Surrogate-model predictions (not simulated directly).

compound	symmetry	functional	DFT+SOC formation energy [eV/atom]
rhombohedral Mg4Ca3SrSb4Br4	R-3m, #166	ML-r2SCAN+rVV10	-1.42
PuCoPO	P-3	ML-r²SCAN	-1.89